Estimated by a model fitted to DFT

Within ML-estimated r²SCAN+rVV10, a Nb3Pt (110)/LaPb3 (100) stack is found to have a W_sep of 2.56 J m-2. Within ML-estimated r²SCAN+rVV10, a MoSi2 (101)/cubic La (100) stack is found to have a W_sep of 3.07 J m-2. a Ca2Sn (001)/LiBr (100) stack was studied in ML-estimated r²SCAN+rVV10, where its W_sep equals 0.5 J m-2. Within ML-estimated r²SCAN+rVV10, a TaSe3 (001)/BeTe (110) stack (remark: this method failed a lab check: work of separation) is found to have a W_sep of 0.27 J m-2. Within ML-estimated r²SCAN+rVV10, Fm-3m Ir2P(111) on P63/mmc Pt2Si3(0001) is found to have a W_sep of 3.98 J m-2. Within ML-estimated r²SCAN+rVV10, P6222 NbGe2(10-10) on C2/m Ni3Sn4(20-1) is found to have a W_sep of 2.4 J m-2. the Na (110)/VSi-ended V3Si (001) interface was studied in ML-estimated r²SCAN+rVV10 (remark: this method has passed no lab check, and failed one on pairs that react), where its W_sep equals 1.34 J m-2. Within ML-estimated r²SCAN+rVV10, a Si3Ge (210) [diamond structure (310)]/CaMg2N2 (10-11) stack is found to have a W_sep of 1.88 J m-2.